Predictions of a model fitted to DFT for possibly hypothetical materials.

Calculations on a film of tetragonal SrWO4(112) on orthorhombic BiNbO4(010) with ML-r2SCAN+rVV10 (remark: this method failed a lab check) yield an interface separation energy of 0.59 J/m². With ML-r2SCAN+rVV10, we obtain for P63/mmc Mg(0001) on R-3 La4Ti3O12(10-14) (remark: this method failed a lab check) an interface separation energy of 0.92 J/m². With ML-r2SCAN+rVV10, we obtain for a film of B1 ThSe(100) on CsCl-type PrMg(100) (remark: this method failed a lab check) an interface separation energy of 1.27 J/m². Calculations on a film of cubic ZrO2(110) on trigonal GaAsO4(0001) with ML-r2SCAN+rVV10 (remark: this method failed a lab check) yield an interface separation energy of 1.97 J/m². With ML-r2SCAN+rVV10, we obtain for a film of cubic BaO(100) on hexagonal MoTe2(0001) (remark: this method failed a lab check) an interface separation energy of 0.39 J/m². With ML-r2SCAN+rVV10, we obtain for a film of β-SiB3(110) on hexagonal WSe2(0001) (remark: this method failed a lab check) an interface separation energy of 0.59 J/m². Calculations on a film of α-NdB3O6(10-1) on tetragonal Cs2HgO2(110) with ML-r2SCAN+rVV10 (remark: this method failed a lab check) yield an interface separation energy of 0.71 J/m². With ML-r2SCAN+rVV10, we obtain for P21/m TaSe3(001) on P4/mmm Ca3BN3(110) (remark: this method failed a lab check) an interface separation energy of 0.84 J/m². Calculations on a film of orthorhombic TlF(001) on antifluorite Rh2P(100) with ML-r2SCAN+rVV10 (remark: this method failed a lab check) yield an interface separation energy of 1.49 J/m². Calculations on a film of α-SrTa2O6(100) on cubic ZnAl2O4(100) with ML-r2SCAN+rVV10 (remark: this method failed a lab check) yield an interface separation energy of 3.32 J/m². Calculations on a film of body-centered cubic Na(110) on wurtzite-stannite Cu2CdSiS4(110) with ML-r2SCAN+rVV10 (remark: this method failed a lab check) yield an interface separation energy of 0.70 J/m². With ML-r2SCAN+rVV10, we obtain for Imm2 Cu2SnTe3(101) on R3m Sb2TeSe2(0001) (remark: this method failed a lab check) an interface separation energy of 0.33 J/m². Calculations on P21/m HfSe3(001) on F-43m CdSe(110), fit 3 with ML-r2SCAN+rVV10 (remark: this method failed a lab check) yield an interface separation energy of 0.24 J/m². With ML-r2SCAN+rVV10, we obtain for Pa-3 CoS2(100) on Fm-3m MnSe(100) (remark: this method failed a lab check) an interface separation energy of 0.85 J/m². With ML-r2SCAN+rVV10, we obtain for a film of orthorhombic Ti9Se2(010) on hexagonal Nb3Se4(10-10) (remark: this method failed a lab check) an interface separation energy of 1.84 J/m². With ML-r2SCAN+rVV10, we obtain for a film of hexagonal Mo2GaC(0001) on zircon-type HfSiO4(101) (remark: this method failed a lab check) an interface separation energy of 1.82 J/m². Calculations on P63/mmc WS2(0001) on I-42d CuInSe2(101) with ML-r2SCAN+rVV10 (remark: this method failed a lab check) yield an interface separation energy of 0.22 J/m². Calculations on a film of NaCl-type TbAs(100) on cubic Cu3Au(100), fit 2 with ML-r2SCAN+rVV10 (remark: this method failed a lab check) yield an interface separation energy of 2.04 J/m². With ML-r2SCAN+rVV10, we obtain for P63/mmc Zr(0001) on I-42d CuInSe2(110) (remark: this method failed a lab check) an interface separation energy of 2.52 J/m². Calculations on a film of orthorhombic Cr3C2(001) on trigonal SiO2(01-11) with ML-r2SCAN+rVV10 (remark: this method failed a lab check) yield an interface separation energy of 2.12 J/m². Calculations on a film of body-centered cubic Ta(100) on orthorhombic Ru2Si(010) with ML-r2SCAN+rVV10 (remark: this method failed a lab check) yield an interface separation energy of 5.07 J/m². With ML-r2SCAN+rVV10, we obtain for a film of CsCl-type ErMg(110) on inverse perovskite Ti3AlN(111) (remark: this method failed a lab check) an interface separation energy of 3.17 J/m². With ML-r2SCAN+rVV10, we obtain for Pm-3m CsPbF3(110) on Pm-3m SrTiO3(110) (remark: this method failed a lab check) an interface separation energy of 1.06 J/m². Calculations on Fm-3m HfN(100) on Fd-3m Si(111) with ML-r2SCAN+rVV10 (remark: this method failed a lab check) yield an interface separation energy of 2.42 J/m². With ML-r2SCAN+rVV10, we obtain for a film of body-centered cubic Li(100) on cubic RbF(100) (remark: this method failed a lab check) an interface separation energy of 0.35 J/m². With ML-r2SCAN+rVV10, we obtain for a film of tetragonal TaAs(001) on cubic SiC2N4(100) (remark: this method failed a lab check) an interface separation energy of 2.59 J/m². With ML-r2SCAN+rVV10, we obtain for a film of hexagonal MgTe(10-10) on trigonal BaMg2As2(10-11) (remark: this method failed a lab check) an interface separation energy of 0.57 J/m². Calculations on P4/nmm LaOF(101) on F-43m InP(110) with ML-r2SCAN+rVV10 (remark: this method failed a lab check) yield an interface separation energy of 0.95 J/m². Calculations on a film of face-centered cubic Al(100) on hexagonal SrIn2P2(0001) with ML-r2SCAN+rVV10 (remark: this method failed a lab check) yield an interface separation energy of 1.69 J/m². With ML-r2SCAN+rVV10, we obtain for a film of trigonal Si3N4(10-10) on hexagonal YCuO2(11-20) (remark: this method failed a lab check) an interface separation energy of 2.57 J/m². With ML-r2SCAN+rVV10, we obtain for a film of cubic NaCl(100) on K2NiF4-type Ba2ZrS4(001) (remark: this method failed a lab check) an interface separation energy of 0.40 J/m². With ML-r2SCAN+rVV10, we obtain for R-3m B(11-20) on Im-3m W(110) (remark: this method failed a lab check) an interface separation energy of 4.25 J/m².